Source of all values: a machine-learned model estimating the named method's output, not calculations or measurements. Some random noise has been added.

In this work, the sequential binding energy (energy with which the preformed neutral cluster holds one further neutral interstitial) for a vacant site bordered by four C in substitutional positions in Ge with the vanadium interstitial attached at the ML-HSE06 level is 4.5 eV.
Estimated neutral-pair binding energy (positive when the pair is more stable than its separate neutral parts) for one C atom in an interstitial position as a nearest neighbour of one Cr atom in place of a host Si atom in silicon (ML-HSE06): about 2.95 eV.
The ML-HSE06 value of the defect-pair binding energy (all species neutral, positive for attraction) for a pair of adjacent defects in Ge comprising Zr at a site normally held by Ge and an extra Li atom between lattice sites is 1.1 eV.
If you need the defect binding energy (pair and separate parts all uncharged, positive means bound) for one Ag atom in place of a host Si atom with substitutional Sr on the Si site as its nearest neighbour in SiGe, ordered as zinc blende (the real alloy is random), ML-HSE06 gives 0.8 eV.
The ML-HSE06 data give the defect-pair binding energy (all species neutral, positive for attraction) for a defect pair in SiGe with the V_Ge defect next to substitutional Br on the Ge site as 2.9 eV.
We consider the first-neighbour pair formed by an interstitial W atom and Zn at an interstitial site in SiGe, ordered as zinc blende (the real alloy is random), for which the ML-HSE06 neutral-pair binding energy (positive when the pair is more stable than its separate neutral parts) is about 1.1 eV.
The ML-HSE06 functional places the complex binding energy (sum of the two neutral formation energies minus that of the neutral pair) for a single B atom replacing Si and substitutional Ru on the Si site side by side in Si (Fd-3m) at about 0.4 eV.
In the ML-HSE06 description of germanium containing interstitial Pd attached to a vacancy decorated with three Te on adjacent substitutional sites, the trap binding energy (last interstitial only, all species neutral, positive if trapped) is 1.6 eV.
Density functional theory with ML-HSE06 puts the defect-defect binding energy for a complex of an extra Li atom between lattice sites and Cr at an interstitial site at nearest-neighbour separation in SiGe (remark: all defects neutral) at 0.7 eV.
For reference, the ML-HSE06 stepwise interstitial binding energy for the complex formed when the Ru interstitial joins a vacant site bordered by three Be in substitutional positions in Ge (Fd-3m) (remark: all defects neutral) is about 2.4 eV.
